Learned estimates of DFT results

We ran ML-r2SCAN+rVV10 on amorphous Ga0.91W0.09O0.623N0.675 (remark: a learned potential made the glass) and found that its energy of formation from the elements is -1.24 eV/atom.